formula & space group & case & theory & surface energy γ [J m⁻²] \\
\hline
Hf₇MoO₃₂Zn₁₆ & C2/m, no. 12 & (2 0 1̄) face & ML-r²SCAN & 1.0 \\
B₃Ru₂ & P6₃/mmc, no. 194 & (202̄1) face & ML-r²SCAN & 2.9 \\
AgCdHgTe₃ & C2/m, no. 12 & (0 0 1) face & ML-r²SCAN & 0.1 \\
Br₉Ta₃Tl₂ & P1, no. 1 & (1 1 1̄) face & ML-r²SCAN & 0.1 \\
Cd₂MgO₆Te & P2₁/c, no. 14 & (1 0 0) face & ML-r²SCAN & 1.3 \\
AsGeSe₂ & P6̄m2, no. 187 & (112̄3) face & ML-r²SCAN & 0.1 \\
In₂O₂Y & R3̄m, no. 166 & (101̄4) face & ML-r²SCAN & 0.5 \\
AuBe₂GaSe₄ & I4̄, no. 82 & (1 0 1) face & ML-r²SCAN & 0.4 \\